Machine-learning estimates for known or invented materials (not first-principles results).

With ML-r2SCAN+rVV10, we obtain for trigonal SnTi$_{3}$KSb$_{2}$ [No. 164] a resistivity scaling figure of merit ρλ for the best axis of 30 ×10⁻¹⁶ Ω m².

Calculations on HfTaMo14 [Cmmm] with ML-r²SCAN yield a resistivity scaling figure of merit ρλ for the best axis of 8 ×10⁻¹⁶ Ω m².

Calculations on CaY8Bi7Te24 [P-3m1] with ML-r²SCAN yield a resistivity scaling figure of merit ρλ for the best axis of 69 ×10⁻¹⁶ Ω m².

Calculations on Ti9V3Zn6Fe [P1] with ML-r²SCAN yield a resistivity scaling figure of merit ρλ for the best axis of 26 ×10⁻¹⁶ Ω m².

With ML-r²SCAN, we obtain for monoclinic CuRhW [No. 7] a resistivity scaling figure of merit ρλ for the best axis of 8 ×10⁻¹⁶ Ω m².

Calculations on Pt2Ga [P4/nmm] with ML-r²SCAN yield a resistivity scaling figure of merit ρλ for the best axis of 13 ×10⁻¹⁶ Ω m².

Calculations on triclinic Pt$_{2}$Fe$_{4}$NbScCa$_{5}$ [No. 1] with ML-r²SCAN yield a resistivity scaling figure of merit ρλ for the best axis of 29 ×10⁻¹⁶ Ω m².

Calculations on orthorhombic GaLa$_{5}$Te$_{2}$ [No. 55] with ML-r2SCAN+rVV10 yield a resistivity scaling figure of merit ρλ for the best axis of 25 ×10⁻¹⁶ Ω m².

With ML-r²SCAN, we obtain for Tm4AuO7 [C2/m] a resistivity scaling figure of merit ρλ for the best axis of 25 ×10⁻¹⁶ Ω m².

With ML-r²SCAN, we obtain for orthorhombic Pd$_{3}$In$_{10}$ScCa$_{2}$ [No. 63] a resistivity scaling figure of merit ρλ for the best axis of 16 ×10⁻¹⁶ Ω m².

Calculations on tetragonal CrNb$_{7}$ [No. 139] with ML-r²SCAN yield a resistivity scaling figure of merit ρλ for the best axis of 5.5 ×10⁻¹⁶ Ω m².

Calculations on trigonal GaAg$_{6}$Ba$_{2}$ [No. 164] with ML-r²SCAN yield a resistivity scaling figure of merit ρλ for the best axis of 18 ×10⁻¹⁶ Ω m².

With ML-r²SCAN, we obtain for GaPdAl2 [C2/m] a resistivity scaling figure of merit ρλ for the best axis of 11 ×10⁻¹⁶ Ω m².

Calculations on LaNiAlGe2 [I-4m2] with ML-r²SCAN yield a resistivity scaling figure of merit ρλ for the best axis of 19 ×10⁻¹⁶ Ω m².

With ML-r²SCAN, we obtain for monoclinic ScFe$_{2}$CoC [No. 12] a resistivity scaling figure of merit ρλ for the best axis of 20 ×10⁻¹⁶ Ω m².

Calculations on Ba3AlNi6Hg3Ge6Pd4 [P1] with ML-r²SCAN yield a resistivity scaling figure of merit ρλ for the best axis of 15 ×10⁻¹⁶ Ω m².

With ML-r²SCAN, we obtain for tetragonal AuPd$_{2}$Ge [No. 123] a resistivity scaling figure of merit ρλ for the best axis of 10 ×10⁻¹⁶ Ω m².

With ML-r²SCAN, we obtain for tetragonal Zn$_{5}$Y$_{6}$La$_{4}$Ge$_{10}$ [No. 127] a resistivity scaling figure of merit ρλ for the best axis of 37 ×10⁻¹⁶ Ω m².

With ML-r²SCAN, we obtain for hexagonal Pd$_{6}$ScSi$_{4}$ [No. 187] a resistivity scaling figure of merit ρλ for the best axis of 17 ×10⁻¹⁶ Ω m².

Calculations on orthorhombic RhNiCo$_{16}$Fe$_{22}$Y$_{4}$ [No. 51] with ML-r²SCAN yield a resistivity scaling figure of merit ρλ for the best axis of 14 ×10⁻¹⁶ Ω m².

Calculations on SrPtH5 [C2/c] with ML-r²SCAN yield a resistivity scaling figure of merit ρλ for the best axis of 17 ×10⁻¹⁶ Ω m².

With ML-r²SCAN, we obtain for hexagonal La$_{5}$Si$_{3}$C [No. 193] a resistivity scaling figure of merit ρλ for the best axis of 20 ×10⁻¹⁶ Ω m².

With ML-r²SCAN, we obtain for hexagonal ZnYSb [No. 194] a resistivity scaling figure of merit ρλ for the best axis of 85 ×10⁻¹⁶ Ω m².

With ML-r²SCAN, we obtain for tetragonal Zn$_{4}$CuMg$_{5}$ [No. 123] a resistivity scaling figure of merit ρλ for the best axis of 9 ×10⁻¹⁶ Ω m².